# A fitted model's guesses for real and hypothetical materials (not first-principles results)

With an ML model of a dielectric-dependent hybrid + SOC, we obtain for BaZr0.5Ti0.5O3/SrSnO3 on LaAlO3(001) (remark: this method failed a lab check) a conduction band offset (SrSnO$_{3}$ relative to BaZr$_{0.5}$Ti$_{0.5}$O$_{3}$) of 0.04 eV.

Calculations on Ca$_{9}$TaNb$_{2}$N$_{9}$ (calcium tantalum niobium nitride) [Pmm2] with ML-HSE06 yield an estimated energy gap of 0.10 eV.